Predictions of a model fitted to DFT for known or invented materials (not calculations).

Compound	Symmetry	Theory	Formation energy with spin-orbit coupling [eV/atom]
GaAlCu₂La	P4/nmm	ML-r2SCAN meta-GGA	-0.45
RhCu₆FeGa₆	P6₃/m	ML-r2SCAN meta-GGA	-0.11
MgCu₂SbSe₄	I-42m	ML-r2SCAN meta-GGA	-0.43
V₅Sb	Cmmm	ML-r2SCAN meta-GGA	-0.09
SnCdZn₂Te₃Se	Cm	ML-r2SCAN+rVV10	-0.42
Ba₈PaSr₆	Fm-3m	ML-r2SCAN meta-GGA	-0.01
Y2Sc2Ge4Te11	Cm	ML-r2SCAN+rVV10	-0.81
HfMn4Ga8	I4/mmm	ML-r2SCAN meta-GGA	-0.20